Co2NiB2 has an ML-estimated Debye temperature that is 603 K.